Machine-learning estimates, not calculations

We ran ML-HSE06 on Nb on Mo's site next to Zn on Mo's site in 2H-MoS2 in P63/mmc (remark: shallow levels aren't counted) and found that its (2-/3-) charge transition level above the VBM is 1.17 eV.

When the (Ge_Ga–Zn_Ga) defect complex in β-Ga2O3 in C2/m is calculated with estimated HSE06 (remark: shallow levels aren't counted), the (2+/1+) charge transition level above the VBM is 0.33 eV.

We ran ML-predicted HSE06 on diffusion of interstitial vanadium in α-quartz GeO2 in P3121 (net charge +5) and found that its migration barrier is 1.25 eV.

We ran ML-estimated HSE06 on the (Lu_C–Ti_C) defect complex in 4H-SiC (remark: shallow levels aren't counted) and found that its (0/1-) charge transition level above the VBM is 2.29 eV.

When Ba on Zn's site next to W on In's site in InGaZnO4 in P2/m (an ordered alloy) is calculated with ML-HSE06 (remark: shallow levels aren't counted), the (2+/1+) charge transition level below the CBM is 0.36 eV.

We ran ML-HSE06 on the (Sc_Ga–V_Ga) defect complex in CuAu-type InGaAs2 (alloy in an ordered configuration) (remark: shallow levels aren't counted) and found that its (2-/3-) charge transition level above the VBM is 0.61 eV.

We ran ML-predicted HSE06 on the (Au_Si–F_i) defect complex in zinc-blende SiGe (alloy in an ordered configuration) (remark: shallow levels aren't counted) and found that its (1+/0) charge transition level above the VBM is 0.1 eV.

We ran estimated HSE06 on the (Hf_Ga–N_Ga) defect complex in hexagonal GaN (remark: shallow levels aren't counted) and found that its (3+/2+) charge transition level above the VBM is 0.17 eV.

When migration of the S_Ti–V_Ti pair in C54 TiSi2 in Fddd is calculated with ML-estimated r²SCAN, the migration barrier is 4.08 eV.

When diffusion of interstitial phosphorus in rutile TiO2 in P42/mnm (singly positive) is calculated with ML-estimated r²SCAN, the migration barrier is 1.09 eV.

We ran estimated HSE06 on the (As_Ge–Cl_i) defect complex in alpha-Ge and found that its association energy (energy released on pairing) for Fermi energy at mid-gap is -0.01 eV.

We ran surrogate HSE06 on the (P_N–Sb_Si) defect complex in β-Si3N4 and found that its association energy (energy released on pairing) for (P_N–Sb_Si)^{3-} formed from P_N^{2-} + Sb_Si^{1-} is 1.19 eV.

When the (V_In–O_i) defect complex in c-In2O3 is calculated with estimated HSE06, the association energy (energy released on pairing) for (V_In–O_i)^{0} formed from V_In^{0} + O_i^{0} is 1.52 eV.

We ran ML-r²SCAN on vacancy-mediated vanadium diffusion on the nitrogen sublattice in rock-salt TiN in Fm-3m and found that its migration barrier is 3.74 eV.

We ran ML-HSE06 on the (Y_Al–Zr_Al) defect complex in α-Al2O3 and found that its association energy (energy released on pairing) for (Y_Al–Zr_Al)^{1+} formed from Y_Al^{0} + Zr_Al^{1+} is 0.19 eV.

We ran surrogate HSE06 on the (Al_Si–Y_Si) defect complex in alpha-quartz SiO2 (remark: shallow levels aren't counted) and found that its (0/1-) charge transition level above the VBM is 1.89 eV.